Output of a DFT surrogate for known or invented materials (not calculations).

When Ta2Si3As (P3_112, no. 151) is calculated with ML-r²SCAN, the shear modulus μ is 139 GPa.
When La8IrPd2 (C2/m, no. 12) is calculated with ML-r²SCAN, the shear modulus μ is 13.2 GPa.
We ran ML-r²SCAN on Sr4SnTe5 (I4, no. 79) and found that its shear modulus μ is 20.4 GPa.
We ran ML-r2SCAN+rVV10 on FrAgO (Cmcm, no. 63) and found that its shear modulus μ is 8.6 GPa.